Compound & Symmetry & System & Method & Surface energy [J m-2] \\
\hline
rhombohedral Bi2TiTe4 (0001) & R-3m & - & ML-r²SCAN+rVV10 & 0.15 \\
cubic MnS (100) & F-43m & - & ML-r²SCAN+rVV10 & 1.00 \\
monoclinic Zr8Sc9N4O8 (010) & Cm & - & ML-r2SCAN & 1.71 \\
cubic Mn3HgN (100) & Pm-3m & - & ML-r2SCAN & 1.19 \\
cubic Th8C7O (110) & Fm-3m & - & ML-PBEsol & 1.27 \\
hexagonal SmTaB4 (10-11) & P6/mmm & - & ML-r²SCAN+rVV10 & 2.78 \\
monoclinic CuBiO3 (11-1) & C2/m & - & ML-r²SCAN+U+rVV10 & 0.64 \\
tetragonal Dy5Ag2Sn (001) & I4/mcm & - & ML-r2SCAN & 1.01 \\
triclinic In7SnCAs7S32 (010) & P1 & - & ML-r2SCAN & 0.28 \\
Bi2AlSe2BrCl4 & P-1 & (010) surface & ML-r²SCAN+rVV10 & 0.20 \\
tetragonal Ag4Si (100) & I4/m & - & ML-r2SCAN & 0.93 \\
rhombohedral ScZrV3Rh5 (11-20) & R3m & - & ML-r2SCAN & 2.12 \\